Estimated by a model fitted to DFT

compound & theory & work per unit area to separate the interface into two free surfaces [J/m^2] \\
\hline
R$\bar{3}$m Bi$_{2}$Se$_{3}$(0001)/C222$_{1}$ Y$_{3}$TaO$_{7}$(110) junction & estimated r2SCAN+rVV10 & 0.5 \\
Pna21 ZnSiN2(100) on I41/amd TbVO4(110) & estimated r2SCAN+rVV10 & 1.4 \\